A machine-learned model estimated all of the following values to approximate the stated functional; they are not calculations or measurements. Some random noise has been added.

Result for a single O atom replacing Mo in the first coordination shell of the H-on-Mo substitution in monolayer MoTe2, estimated HSE06 level, neutral-pair binding energy: 0.6 eV.
The predicted association energy (energy released on pairing, with all species neutral) for Se occupying one O site with Sb on the Al sublattice as its nearest neighbour in Al2O3 (C2/m), using estimated HSE06, is 0.0 eV.
The entry for a pair of adjacent defects in zinc-blende ZnTe comprising the Sc_i defect and Si on the Zn sublattice records the estimated HSE06 association energy (energy released on pairing, with all species neutral) as 1.1 eV.
With the estimated HSE06 functional, the defect-pair binding energy (all species neutral, positive for attraction) for Cu2O containing the La-on-Cu substitution and a single Zr interstitial as nearest neighbours works out to 1.6 eV.
For the 1NN complex of the N monovacancy with one P atom in place of a host B atom in cubic BN, the estimated HSE06 pair binding strength (energy by which the neutral pair lies below its separate neutral constituents) is about 3.8 eV.
With estimated HSE06, the binding energy (cost of moving the two defects far apart, all species neutral) for CdTe in which a vacant Cd site has captured an extra Cu atom between lattice sites is 2.5 eV.
As for the V_O defect with the S_O substitutional defect as its nearest neighbour in ZnO, the neutral complex binding energy with estimated HSE06 comes out at -0.5 eV.
The estimated HSE06 neutral complex binding energy for a single F interstitial and As on the O sublattice on neighbouring sites in wurtzite BeO is 3.6 eV.
What does estimated HSE06 give for the pair binding energy (energy of the isolated neutral defects minus that of the neutral pair) of interstitial S and the Cl interstitial side by side in zinc-blende ZnTe? 1.0 eV.
For a system consisting of the Mn_i defect as a nearest neighbour of one Cl atom in an interstitial position in SrTiO3, the estimated HSE06 binding energy (separated minus paired, all defects neutral) is 3.54 eV.
